At the ML-r2SCAN with HSE06's shift level, glassy Ga₂O₃-ZnO-WO₃ (molar ratio 36.1:43.5:20.4) (remark: a learned potential made the glass; this method failed a lab check) shows an estimated Tauc gap of 3.88 eV.
According to ML-r2SCAN with HSE06's shift, glassy Se₇₃As₁₅Te₁₂ (remark: a learned potential made the glass; this method failed a lab check) has an estimated Tauc gap of 1.19 eV.
At the ML-r2SCAN with HSE06's shift level, amorphous Si47Al33B10P10 oxide (remark: a learned potential made the glass; this method failed a lab check) shows an estimated Tauc gap of 6.93 eV.
According to ML-r2SCAN with HSE06's shift, glassy SiO₂-Y₂O₃-Bi₂O₃ (molar ratio 80.2:13.2:6.6) (remark: a learned potential made the glass; this method failed a lab check) has an estimated Tauc gap of 5.17 eV.
According to ML-r2SCAN with HSE06's shift, amorphous Ti56B44 oxide (remark: a learned potential made the glass; this method failed a lab check) has an estimated Tauc gap of 4.18 eV.
According to ML-r2SCAN with HSE06's shift, glassy Te₄₄Si₄₃Se₁₁In₂ (remark: a learned potential made the glass; this method failed a lab check) has an estimated Tauc gap of 1.31 eV.
According to ML-r2SCAN with HSE06's shift, glassy SiO₂-CaO (molar ratio 65:35) (remark: a learned potential made the glass; this method failed a lab check) has an estimated Tauc gap of 6.53 eV.
At the ML-r2SCAN with HSE06's shift level, amorphous Zn42P37Sn16Ni5 oxide (remark: a learned potential made the glass; this method failed a lab check) shows an estimated Tauc gap of 4.00 eV.